Surrogate-model predictions

Compound, Method, Remark, Work of separation [J/m^2]
trigonal ZrTe2 (0001)/TaN (10-10) [P-6m2], ML-predicted r2SCAN+rVV10, -, 0.4
Fd-3m MgCu2(100) on Fm-3m LaMg3(100), ML-predicted r2SCAN+rVV10, -, 2.2
hexagonal Zr5Si3 (0001)/cubic Co2MnSi (111), ML-predicted r2SCAN+rVV10, -, 4.1
cubic Co2MnSi (211)/tetragonal Nb5Si3 (100), ML-predicted r2SCAN+rVV10, -, 4
Pnma Cr3C(010) on P63/mmc Mo2GaC(0001), ML-predicted r2SCAN+rVV10, -, 6.2
hexagonal Mg (0001)/monoclinic NbTe2 (20-1), ML-predicted r2SCAN+rVV10, -, 0.8
Pnma LaLuO3(111) on R-3m RbTbSe2(10-14), ML-predicted r2SCAN+rVV10, -, 1
hexagonal Ti5Si3 (10-10)/post-perovskite CaPtO3 (110), ML-predicted r2SCAN+rVV10, this method failed a lab check: work of separation, 5.9
I4/mmm Sr3Ti2O7(001) on I41/a SrWO4(001), ML-predicted r2SCAN+rVV10, -, 0.8
wurtzite-derived Zn2PN3 (100)/cubic C (111), ML-predicted r2SCAN+rVV10, -, 1.9
cubic TbHg (111)/hexagonal Hf3Al3C5 (0001), ML-predicted r2SCAN+rVV10, -, 2.5
R-3 Y6WO12(10-11) on R-3m RbLuSe2(0001), ML-predicted r2SCAN+rVV10, -, 0.5
Fd-3m Pd13Te3(100) on Fm-3m TbAs(100), ML-predicted r2SCAN+rVV10, -, 2.1
orthorhombic BaZnOS (010)/cubic CaS (100), ML-predicted r2SCAN+rVV10, -, 0.5
cubic TmAu (100)/C15 YRh2 (110), ML-predicted r2SCAN+rVV10, -, 3.6
P63/mmc Tm(0001) on Pm-3m HoRh(111), ML-predicted r2SCAN+rVV10, -, 3.3
Pm-3m K3AuO(110) on I41/amd TiO2(101), ML-predicted r2SCAN+rVV10, -, 0.8
P4/mcc NbTe4(111) on Fddd RuGa2(010), ML-predicted r2SCAN+rVV10, this method failed a lab check: work of separation, 1.7
fluorite-type HgF2 (110)/perovskite CaSnO3 (010), ML-predicted r2SCAN+rVV10, -, 1.7
bcc V (110)/cubic Si (100), ML-predicted r2SCAN+rVV10, this method failed a lab check: work of separation, 3.5
CoAl (110) deposited on MoB (110) (α-MoB structure), ML-predicted r2SCAN+rVV10, "this method has passed no lab check, and failed one on pairs that react", 4
hexagonal Ti2AlC (0001)/cubic BaO (100), ML-predicted r2SCAN+rVV10, this method failed a lab check: work of separation, 1.4
fcc Au (111)/orthorhombic ZrGe2 (021), ML-predicted r2SCAN+rVV10, -, 1.9
orthorhombic PtGe (001)/cubic MgTe2 (100), ML-predicted r2SCAN+rVV10, this method failed a lab check: work of separation, 0.8